Machine-learning estimates, not calculations

Si (elemental silicon), Sb_Si–Ag_Si by ML-hybrid DFT (HSE06) => binding energy of the complex for Ag_Si[0] + Sb_Si[+] -> (Ag_Si-Sb_Si)[+] (positive = bound) 0.32 eV
Au in Fm-3m, Se migration by the vacancy mechanism, fcc, on Au's site, paired with a vacancy of Au by surrogate DFT (r2SCAN) => migration barrier 0.51 eV
GaN (gallium mononitride), Niᵢ–Nᵢ by ML-hybrid DFT (HSE06) => binding energy of the complex for Nᵢ[+] + Niᵢ[+] -> (Nᵢ-Niᵢ)[2+] (positive = bound) -0.13 eV
AlN (aluminium nitride), Va_Al–Mn_Al by ML-hybrid DFT (HSE06) => binding energy of the complex for Mn_Al[-] + Va_Al[3-] -> (Mn_Al-Va_Al)[4-] (positive = bound) -1.37 eV
monoclinic HfO2 in P21/c, As on Hf's site next to C on O's site by ML-predicted hybrid DFT (HSE06) => binding energy of the complex for As_Hf[-] + C_O[2-] -> (As_Hf-C_O)[3-] (positive = bound) 0.5 eV
InGaZnO4 in P2/m, Mg on In's site next to interstitial F, an ordered alloy by surrogate hybrid DFT (HSE06) => binding energy of the complex for Mg_In[-] + Fᵢ[-] -> (Mg_In-Fᵢ)[2-] (positive = bound) -0.19 eV
β-Ga2O3 in C2/m, Na on Ga's site next to a vacancy of O by surrogate hybrid DFT (HSE06) => binding energy of the complex for Na_Ga[-] + Va_O[2+] -> (Na_Ga-Va_O)[+] (positive = bound) 1.87 eV
tetragonal zirconium(IV) oxide, interstitial Al (Alᵢ) diffusion, 1+ charge state by ML-hybrid DFT (HSE06) => migration barrier 1.78 eV